# Estimates from a network trained on simulations for materials that may not exist

At the ML-r2SCAN level, KNa3Al4Si4 in Immm shows a states at Fermi level of 0.125 per eV per atom.
According to ML-r2SCAN, tetragonal AcScSbMoO7 in P4/mmm (temp. 300 K) has a median speed (heat carriers) of 2.97 km/s.
According to ML-r2SCAN, tetragonal YCu2Au3 in P4/mmm has a Debye temperature of 184 K.
At the ML-r2SCAN level, orthorhombic KCoB3O6 in C2221 shows a hydrostatic bulk modulus of 38 GPa.
At the ML-r2SCAN+rVV10 level, tetragonal Li2ZnSiO4 (lithium zinc orthosilicate) in I-42m shows a volume of 9.66 Å³ per atom.
At the ML-r2SCAN level, orthorhombic SrAgMgGa2 in Imm2 shows a rms Fermi velocity of 7.20 ×10⁵ m/s.
According to ML-HSE06 + SOC, the junction between GaAsP (P fraction 0.9375) and InGaP (In fraction 0.5) on GaAs(110) has a predicted first layer's gap of 1.70 eV.
According to ML-r2SCAN, rhombohedral Sr2Cu3Ni5Ru2C8 in R3 has a mean sound speed of 3.50 km/s.